Task: estimate the ML-DFT-HSE06 result for tin tungstate (Pnna, no. 52).
Answer: predicted band gap 2.07 eV

Task: estimate the ML-r²SCAN+rVV10 with HSE06 band edges result for Pnma Ru2Si(001) on P212121 Ag2GeO3(011) (remark: this method failed a lab check).
Answer: electron barrier -0.11 eV

Task: estimate the ML-DFT-r2SCAN result for the Y-Rh-Zn compound Y2RhZn6 (P-3m1, no. 164).
Answer: plasma frequency 4.25 eV

Task: estimate the ML-r²SCAN+rVV10 with HSE06 band edges result for P6/mmm YSi2(10-11) on F-43m ScAuSn(110) (remark: this method failed a lab check).
Answer: electron barrier 0.19 eV

Task: estimate the ML-DFT-r2SCAN result for the Co-Au-In compound Co2AuIn (P4/mmm, no. 123).
Answer: predicted band gap 0.00 eV

Q: What does ML-r²SCAN+D4 give for the Mo-Sn compound MoSn2 (P6_3/mmc, no. 194)?
A: The formation energy is 0.16 eV/atom.

Task: estimate the ML-DFT-r2SCAN result for a dilute Y impurity in gallium (Fm-3m, no. 225).
Answer: heat of solution from its element -1.38 eV

Q: What does ML-DFT-r2SCAN give for the (110) potassium tetraperoxovanadate surface (I-42m, no. 121) (from the bulk band edges)?
A: The ionization potential is 4.37 eV.

Q: What does ML-DFT-r2SCAN give for a neutral vacancy on the Rh sublattice in lanthanum rhodium germanide (LaRh3Ge2) (Imma, no. 74) (in the rhodium-rich limit)?
A: The formation energy is 1.73 eV.

Q: What does ML-r²SCAN+rVV10 give for Fdd2 Au2O3(010) on P-3m1 Mg3Sb2(01-11), fit 3 (remark: this method failed a lab check)?
A: The work of separation is 3.47 J/m².

Q: What does ML-DFT-r2SCAN give for cesium yttrium germanide (CsY3Ge5) (Cmcm, no. 63)?
A: The predicted band gap is 0.00 eV.

Q: What does ML-DFT-PBEsol give for the (11-26) face of tin tantalum sulfide (SnTaS2) (R-3m, no. 166)?
A: The surface energy is 0.58 J/m2.

Task: estimate the ML-r²SCAN+rVV10 with HSE06 band edges result for substitutional O on the As site in Cd2SnSiAs4 (I-4, no. 82) (at the allowed chemical potentials that minimize its formation energy) (remark: further charges may be stable).
Answer: formation energy with Fermi level in mid gap 2.48 eV

Task: estimate the ML-r²SCAN+rVV10 with HSE06 band edges result for a CdSe(11-20) (P6_3mc)/La2SiO5(10-1) (P2_1/c) junction.
Answer: valence offset (film less substrate) 1.69 eV

Task: estimate the ML-DFT-HSE06 result for K2GeO2Te (C2/m, no. 12).
Answer: predicted band gap 2.85 eV

Task: estimate the ML-r²SCAN with HSE06 band edges result for the Zr2Ag/Ge(111) metal-semiconductor junction (remark: this method failed a lab check).
Answer: electron barrier 0.47 eV

Task: estimate the ML-DFT-r2SCAN result for Na3MoH8 (I-42m).
Answer: electron effective mass 2.02 m_e

Task: estimate the ML-r²SCAN+rVV10 result for gallium molybdenum oxide (GaMoO3) (R-3, no. 148).
Answer: formation energy -1.98 eV/atom

Task: estimate the ML-DFT-r2SCAN result for a dilute Mn solute in Hf (P63/mmc).
Answer: heat of solution from its element 0.42 eV

Task: estimate the ML-DFT-r2SCAN result for the (100) surface of La2ZnTiO6 (P21/c) (from the bulk band edges).
Answer: ionization potential 5.98 eV

Q: What does ML-r²SCAN+rVV10 give for a-Si-Ca-Zr-O (cation ratio Si:Ca:Zr = 53:43:4) (remark: a learned potential made the glass)?
A: The Young's modulus is 73 GPa.

Task: estimate the ML-r²SCAN with HSE06 band edges result for a vacancy on the Ge sublattice in TlGaGeS3 (P2_1/m, no. 11) (remark: further charges may be stable).
Answer: transition level above valence band (0/-1) 0.01 eV

Q: What does ML-DFT-HSE06 give for the (10-10) surface of RbFeMo2O8 (P-3) (from the bulk band edges)?
A: The ionization potential is 9.73 eV.

Task: estimate the ML-DFT-r2SCAN result for the Ni3B/Si(110) metal-semiconductor junction.
Answer: interface energy -0.09 J/m²